ML-r²SCAN+rVV10 and r²SCAN gives Ce2CuN3 (space group Cmcm) an electron polaron mass of 5.2 m_0.
ML-r²SCAN predicts that tetragonal O4TiZn2 has an electron polaron mass of 3.41 m_0.
ML-r²SCAN predicts that K8Na4AsP3O16 (space group Pnma) has an electron polaron mass of 1.37 m_0.
ML-r²SCAN+rVV10 and r²SCAN predicts that Ba3F8 (space group P21/c) has an electron polaron mass of 14.0 m_0.
ML-r²SCAN gives CaFNaSe (space group C2/c) an electron polaron mass of 0.57 m_0.
ML-r²SCAN predicts that Hg3Mg21O32Zn8 (space group P21) has an electron polaron mass of 0.47 m_0.
ML-r²SCAN+rVV10 and r²SCAN predicts that Ag2InGaO4 (space group I-4) has an electron polaron mass of 0.231 m_0.
ML-r²SCAN gives AcO6SiTa (space group P42nm) an electron polaron mass of 2.74 m_0.
ML-r²SCAN predicts that NiZr2O5 (space group Cmcm) has an electron polaron mass of 6.1 m_0.
ML-r²SCAN predicts that Sb2Se4V (space group C2/m) has an electron polaron mass of 0.50 m_0.
ML-r²SCAN predicts that SrSeO4 (space group I41/a) has an electron polaron mass of 1.09 m_0.
ML-r²SCAN+rVV10 and r²SCAN predicts that FISn (space group P4/nmm) has an electron polaron mass of 0.60 m_0.
ML-r²SCAN+rVV10 and r²SCAN predicts that Br3Cl8Cu8INa4 (space group P-4m2) has an electron polaron mass of 0.52 m_0.
ML-r²SCAN gives Mg2O8Sn3 (space group P63mc) an electron polaron mass of 0.384 m_0.
ML-r²SCAN gives Ag3CsS2 (space group C2/m) an electron polaron mass of 0.307 m_0.
ML-r²SCAN gives CaCuSTe2Y (space group Cmcm) an electron polaron mass of 0.62 m_0.